We used a machine-learned model to estimate what the named method would give for every value below; these are not calculations or measurements. Some random noise has been added.

If you need the defect-pair binding energy for single-layer WS<sub>2</sub> with a single O adatom sitting right next to an added Ni atom on top of the layer (remark: all defects neutral), ML-predicted DFT-HSE06 gives 1.5 eV.
In this work, the complex binding energy for neutral defects (energy cost of separating the pair) for a defect pair of interstitial silver and interstitial palladium in 3C-silicon carbide at the ML-predicted DFT-HSE06 level is 2.7 eV.
Entry for a vacancy of S next to Ca on W's site in 2H-WS2 (P63/mmc): ML-predicted DFT-HSE06 binding energy (neutral defects, positive if bound) = about 1.43 eV.
Based on ML-predicted DFT-HSE06, the E_bind for neutral pair from neutral constituents (positive if bound) for a Cr interstitial defect next to a Be substitutional on Ti (Cr_{i}–Be_{Ti}) in tetragonal STO is estimated at about 5.8 eV.
When the nearest-neighbour pair of an extra Cr atom on the monolayer and an extra Nb atom on the monolayer in single-layer WS<sub>2</sub> is treated with ML-predicted DFT-HSE06, the pairing energy (isolated neutral defects minus neutral pair, positive if bound) is about 3.2 eV.
